These notes report only estimates from a machine-learned model of what the named methods would give, not calculations or measurements. Some random noise has been added.

When one Ti atom in an interstitial position at the interface that SiGe(001) forms with ScRh3 (relaxed from COD 2310176) (remark: an idealized interface) is treated with ML-estimated r2SCAN, the best-site segregation energy (interface minus semiconductor interior) is about -2.3 eV.
For the Pd (fcc)/Si(111) heterointerface hosting the Hf_i defect (remark: an idealized interface), the interface segregation energy (referenced to the dopant inside the semiconductor, negative if the best interface site attracts it) at the ML-estimated r2SCAN level of theory is about -2.5 eV.
The ML-estimated r2SCAN data give the dopant segregation energy (positive if the dopant prefers the semiconductor interior to every interface site) for a single Co interstitial at the boundary between Si(001) and a film of TiCu (remark: an idealized interface) as -3.07 eV.
Turning to a single Pd interstitial at the TiAl2/Si(001) interface (remark: an idealized interface), the ML-estimated r2SCAN segregation energy per atom (most stable interface position minus a position inside the semiconductor) amounts to -1.8 eV.
For the segregation energy per dopant atom for a single W interstitial at the junction of Er (hcp) and Si(110) (remark: an idealized interface), the ML-estimated r2SCAN value is about -2.2 eV.
Going by ML-estimated r2SCAN, the interface segregation energy (referenced to the dopant inside the semiconductor, negative if the best interface site attracts it) for the Al_Si substitutional defect where GdSi2 meets Si(110) (remark: an idealized interface) should be -1.1 eV.
The value we adopt for the ML-estimated r2SCAN segregation energy (energy change on moving the dopant from inside the semiconductor to its most stable interface site) of the amorphous Y0.6B0.4O1.5/Si(001) interface with the Ni interstitial (remark: an idealized interface; a learned potential made the glass) is 0.06 eV.
